Calculated results with some random noise added

According to approximate r2SCAN, Ti migration by the interstitial mechanism in MgO (Fm-3m) (rock-salt, charge +4) (remark: In r2SCAN another form that isn't compact lies up to 0.3 eV below the one that the barrier counts from) has an energy barrier for three-dimensional migration of 2.7 eV.